Estimates, from a fitted model

For each compound: ML-estimated average volume per atom [Å³ per atom]; ML-estimated coefficient of thermal conductivity [W m⁻¹ K⁻¹]; ML-estimated compression modulus [GPa]; ML-estimated polycrystalline shear modulus [gigapascals]; ML-estimated Debye temperature [K]
Cs3As4F15, 19.7 0.83 11 6.5 162
Na2CdGe, 25 1.36 31 15.1 223
Ca2Ge2OTe6Zn (P-42_1m), 29 0.73 33 14.7 182
Li2CuCl4, 19.5 1.48 26 11.2 253
Cs2GeHgSe4 (I-42m), 33 0.450 18 8.8 128
KNd2Ag3S5, 23 0.80 54 24.7 238
Mn3TiGa6TeSe13, 25 1.69 40 18.8 221
KTbP4O12, 13.5 1.91 50 29.3 419
Ba2Nd2Ti2Zn2S11, 22 0.77 59 31.3 299
RbLiNiP2O7, 13.2 2.50 51 30.9 434
La3CuO4, 16.6 3.23 110 46.3 333
SiAg, 17.5 23.0 90 37.9 306
MnSi2B10, 8.5 17.8 180 186 1091
In5H2I3N, 27 0.94 24 10.9 143
Zn4Co6O, 11.8 24.0 170 65 383
Nb2GeS7, 23 2.35 28 20.5 267